# Surrogate-model predictions for materials that may not exist

Co4Cu4Se7S8O in P2_1/c / ML-r2SCAN / bulk modulus K 84 GPa
NaTaO3/KTa0.75Nb0.25O3 on AgTaO3(001) / an ML model of a dielectric-dependent hybrid with spin–orbit coupling (remark: this method failed a lab check) / conduction band offset ΔEc (positive if lower in NaTaO3) -0.7 eV
Fm-3m TiN (100)/R-3c InBO3 (10-14) interface / ML-r²SCAN+rVV10 with HSE06 band edges (remark: this method failed a lab check) / n-type SBH 0.8 eV
I4/mmm Sr2ZnN2(001) on P-4m2 HgCdTe2(001) [zincblende (100)] / ML-r²SCAN+rVV10 (remark: this method failed a lab check) / interface separation energy 0.7 J/m2
(010) ScBSi2 surface in Cmcm / ML-r2SCAN / E_surf 1.3 J/m2
Hf3SnB in Pm-3m / ML-r2SCAN / αV/3 at 300 K 7 ppm/°C
film of I4/mmm In (001) on P2_1/m HfS3 (001) / ML-r²SCAN+rVV10 (remark: this method failed a lab check) / interface separation energy 0.4 J/m2
C13H14N2O4S2 in P21, (100) surface / ML-r²SCAN+rVV10 / ionization potential 5.5 eV
Y3SrONS3 in P2_1/m / ML-r²SCAN+rVV10 / ΔHf -2.6 eV/atom
(21-30) Ta4SiC2 surface in P6_3/mmc / ML-r2SCAN / electron work function 3.8 eV
I4/mmm Pt2Si (112)/Pm-3m RbCaF3 (100) interface / ML-r²SCAN+rVV10 with HSE06 band edges (remark: this method failed a lab check) / n-type SBH 4.4 eV
W (110) on Ti-terminated Mn5Si3-type Ti5Si3 (0001) / ML-r²SCAN+rVV10 (remark: this method failed a lab check) / work of interfacial separation per unit area 4.2 J/m2